These calculated values have been blurred a little, so none is exact.

Our approximate dielectric-dependent hybrid with spin–orbit coupling estimate of the VBO (β-Al₀.₅Ga₁.₅O₃ relative to β-AlIn₀.₂₅Ga₀.₇₅O₃) for the β-Al₀.₅Ga₁.₅O₃/β-AlIn₀.₂₅Ga₀.₇₅O₃ heterojunction grown on β-Ga₂O₃(2̄01) (remark: this method failed a lab check: barrier for holes) is about 0.14 eV.
Turning to a Σ7(123) grain boundary in Cu with C in hole 1 and C for its tight atom, the approximate r2SCAN (Ansatz, on a learned potential's structure, mesh ang: 32) average segregation energy per defect amounts to about -1.1 eV.
For the migration barrier for 3D diffusion of Ca migration by the interstitial mechanism in ZnTe (F-43m, zinc-blende, charge +2), approximate DFT-r2SCAN yields about 0.69 eV.
In approximate DFT-r2SCAN, the complex binding energy ((La_Hf–Hᵢ)× from La_Hf′ + Hᵢ•, positive means attraction) associated with the La–H complex (La_Hf–Hᵢ) in polar orthorhombic hafnia (Pca2₁) is 0.24 eV.
Question: For diffusion of interstitial Mo in diamond-cubic silicon (Fd3̄m, q=0) (remark: At the highest saddle the closed shell isn't the lowest electronic state; If the spin changes on the way, to 2 unpaired electrons, the barrier in r2SCAN could be as low as 2.26 eV; If the spin changes on the way, to 2 unpaired electrons, the barrier in HSE06 could be as low as 2.20 eV; If the spin changes on the way, to 4 unpaired electrons, the barrier in r2SCAN in the smaller cell could be as low as 2.32 eV), what is the migration barrier for 3D diffusion in approximate DFT-r2SCAN? Answer: about 2.60 eV.
The approximate DFT-HSE06 number for the migration barrier for 3D diffusion of diffusion of interstitial Sn in bixbyite yttria (Ia3̄, q=+4) is 1.71 eV.
For reference, the approximate DFT-r2SCAN bulk-to-interface segregation energy ΔE_seg (In₀.₅Al₀.₅As bulk reference) for interstitial Cu at the In₀.₅Al₀.₅As/InP(001) interface (1.43×10¹⁴ per cm²) is about 0.0 eV.
